Estimates, from a fitted model

Furthermore, Zn₂VLi₅Ge₄O₁₅ exhibits an ML-estimated Debye temperature θ_D of 499 K.

The room-temperature ML-estimated Debye temperature of Mo₆LuGe₆ comes to 411 K.

Mo₀.₉₆Re₀.₀₄, ML-estimated Debye temperature: 480 K (RT)

Keep in mind that the ML-estimated θ_D of Zr₅B₄ is 500 K.